All values below are estimates from a machine-learned model of what the named method would give, not calculations or measurements. Some random noise has been added.

Within surrogate HSE06, the pair stabilization energy (energy saved by combining two neutral defects into a neutral complex) for a defect pair in monolayer MoS2 with the Ga-on-Mo substitution next to an adsorbed Fe atom comes to 3.6 eV.
We report the surrogate r2SCAN interface segregation energy for the amorphous Al0.8Y0.2O1.5/Ge(001) heterointerface hosting one Mn atom in an interstitial position (remark: an idealized interface; a learned potential made the glass) as about -0.88 eV.
If surrogate r2SCAN+rVV10 is used for an interface holding 4.1e14 C atoms per square centimetre between Sn(100) and orthorhombic perovskite-type LaGaO3(120) (remark: this method failed a lab check: a work of adhesion's change between two substrates), the resulting relaxed separation work (lower of the values for leaving the impurity on the film or on the substrate) is about 0.6 J/m².
Applied to substitutional Ba on the Ge site and interstitial H on neighbouring sites in SiGe (F-43m), surrogate HSE06 gives the binding energy (cost of moving the two defects far apart, all species neutral) as about 2.4 eV.
In surrogate HSE06, the neutral-state binding energy associated with a complex of one Al atom in an interstitial position and the Co interstitial at nearest-neighbour separation in AlAs is 1.3 eV.
For the relaxed adhesion energy (work per area to split the interface, minimized over which surface keeps the impurity) of TiN(001) on Si2N2O(110) (sinoite structure) with C at 9.5 atoms per nm² trapped beneath the film (remark: not checked against measurements), surrogate r2SCAN yields about 0.9 J/m2.
For the minimum segregation energy (interface minus semiconductor interior, at the most favourable site) of As at a site normally held by Ge placed at the CoSi2 (fluorite type)-on-Ge(001) interface (remark: an idealized interface), surrogate r2SCAN yields -1.0 eV.
Surrogate HSE06 | the first-neighbour pair formed by one Br atom in place of a host Ge atom and the Sr_Ge substitutional defect in Ge | defect-pair binding energy (all species neutral, positive for attraction) | 3.15 eV
Density functional theory with surrogate r2SCAN puts the relaxed work of adhesion for In(101) bonded to CoSi2(110) (fluorite structure) with Cl impurities at 9.0e14 cm⁻² in between (remark: not checked against measurements) at 0.3 J/m².
The surrogate r2SCAN prediction for the interfacial segregation energy of substitutional Mg at the junction of NbIr and SiGe(001) (remark: an idealized interface) is about -2.03 eV.
Evaluating the segregation energy for the Al-on-Si substitution at an interface site in the TiAl/Si(111) stack (remark: an idealized interface) with surrogate r2SCAN gives -1.48 eV.
This section concerns substitutional La on the Ge site directly beside the Zr_Si substitutional defect in SiGe, whose pair dissociation energy (energy needed to split the neutral pair into isolated neutral defects) in surrogate HSE06 is 2.2 eV.
In the case of the Au_i defect at the junction of Mo3Ge and Ge(001) (remark: an idealized interface), the segregation energy (dopant energy at the best interface site minus that inside the semiconductor) from surrogate r2SCAN is -2.8 eV.
In the surrogate HSE06 description of a complex of one vacancy and four In on adjoining lattice sites in Ge after capturing Mo at an interstitial site, the interstitial trapping energy (energy before capture minus energy after, neutral charge states throughout) is 1.81 eV.
For interstitial Ag where Ti2AlN (MAX phase) meets Si(001) (remark: an idealized interface), the interfacial segregation energy expected from surrogate r2SCAN is about -2.10 eV.
The entry for the TiN(001)/rhombohedral perovskite-type LaAlO3(11-20) interface after the addition of 3.7e14 Cl atoms per square centimetre (remark: not checked against measurements) records the surrogate r2SCAN interfacial work of separation (both surfaces relaxed, impurity retained by the one that binds it more strongly) as about 0.7 J/m².
If you need the interfacial work of separation (both surfaces relaxed, impurity retained by the one that binds it more strongly) for Sn(100) on rhombohedral MoB2-type MoB2(10-14) with H at 0.80 monolayer coverage where the two meet (remark: this method has passed no lab check, and failed one on pairs that react), surrogate r2SCAN+rVV10 gives about 0.8 J/m².
With exchange and correlation described by surrogate HSE06, the binding energy (cost of moving the two defects far apart, all species neutral) for Ni at a site normally held by Ge and W at a site normally held by Ge in adjacent positions in the germanium lattice is about 0.8 eV.
